Estimates for ideal, clean interfaces

1. film of rhombohedral LiPb(10-11) on loellingite FeAs2(010): estimated r²SCAN+rVV10 (remark: this method failed a lab check: work of separation) ideal work of separation (W_sep) 1.2 J/m^2
2. film of orthorhombic Mo2C(010) on rhombohedral Al2O3(01-12): estimated r²SCAN+rVV10 (remark: this method failed a lab check: work of separation) ideal work of separation (W_sep) 2.6 J/m^2
3. R-3m NaYS2(10-14) on F-43m GaP(100): estimated r²SCAN+rVV10 ideal work of separation (W_sep) 0.9 J/m^2
4. film of tetragonal V3B2(100) on hexagonal Be(0001): estimated r²SCAN+rVV10 ideal work of separation (W_sep) 4.5 J/m^2
5. Im-3m Na(100) on I4/mmm K2MgH4(001): estimated r²SCAN+rVV10 (remark: this method failed a lab check: work of separation) ideal work of separation (W_sep) 0.3 J/m^2
6. film of tetragonal YB4(100) on hexagonal TaB2(0001): estimated r²SCAN+rVV10 ideal work of separation (W_sep) 3 J/m^2
7. film of hexagonal LiPd(10-10) on anti-ThCr2Si2-type Gd2BiO2(001): estimated r²SCAN+rVV10 ideal work of separation (W_sep) 2.7 J/m^2
8. film of bcc Mo(111) on cubic TaC(100): estimated r²SCAN+rVV10 ideal work of separation (W_sep) 3.1 J/m^2
9. film of orthorhombic Ag3PSe4(110) on wurtz-stannite AgCd2GaS4(110): estimated r²SCAN+rVV10 ideal work of separation (W_sep) 0.6 J/m^2
10. P6222 NbSi2(0001) on C2/m CuAl(10-1): estimated r²SCAN+rVV10 ideal work of separation (W_sep) 3 J/m^2
11. Ni(111) on V2C(111) (ζ-Fe2N structure): estimated r²SCAN+rVV10 (remark: this method has passed no lab check, and failed one on pairs that react) separation work 3.9 J/m^2
12. film of tetragonal ZnSiAs2(110) on cubic ScPtSb(110): estimated r²SCAN+rVV10 ideal work of separation (W_sep) 1.4 J/m^2
13. Fm-3m NdTe(100) on F-43m ZnTe(110): estimated r²SCAN+rVV10 (remark: this method failed a lab check: work of separation) ideal work of separation (W_sep) 0.6 J/m^2
14. film of Mg(0001) on CaSnO3(001) (orthorhombic perovskite type): estimated r²SCAN+rVV10 (remark: this method failed a lab check: a work of adhesion's change between two substrates) separation work 3.1 J/m^2
15. film of rhombohedral BiAlO3(11-20) on monoclinic HfSe3(001): estimated r²SCAN+rVV10 ideal work of separation (W_sep) 0.3 J/m^2
16. film of tetragonal CuAu(001) on rhombohedral AgScO2(01-12): estimated r²SCAN+rVV10 (remark: this method failed a lab check: work of separation) ideal work of separation (W_sep) 1.7 J/m^2
17. I41/amd YSi2(101) on P-1 CaGe2O5(10-1): estimated r²SCAN+rVV10 (remark: this method failed a lab check: work of separation) ideal work of separation (W_sep) 1.8 J/m^2
18. film of tetragonal Ni3P(101) on tetragonal SrAu2O4(110): estimated r²SCAN+rVV10 (remark: this method failed a lab check: work of separation) ideal work of separation (W_sep) 3.1 J/m^2
19. film of cubic RhSi(100) on cubic CdTe(100): estimated r²SCAN+rVV10 (remark: this method failed a lab check: work of separation) ideal work of separation (W_sep) 1 J/m^2
20. Fm-3m Pd(111) on Pnma PdSi(011): estimated r²SCAN+rVV10 ideal work of separation (W_sep) 3.8 J/m^2
21. film of hexagonal Zr(10-10) on hexagonal Hf(0001): estimated r²SCAN+rVV10 ideal work of separation (W_sep) 3.6 J/m^2
22. film of Rh(111) on Hf-terminated SrHfO3(010) (orthorhombic perovskite type): estimated r²SCAN+rVV10 (remark: this method failed a lab check: a work of adhesion's change between two substrates) separation work 1.7 J/m^2
23. film of Ce(001) on NaCl(001) (rock salt type): estimated r²SCAN+rVV10 (remark: this method failed a lab check: a work of adhesion's change between two substrates) separation work 0.4 J/m^2
24. Pnma SrHfO3(010) on R-3m RbHoO2(0001): estimated r²SCAN+rVV10 ideal work of separation (W_sep) 0.4 J/m^2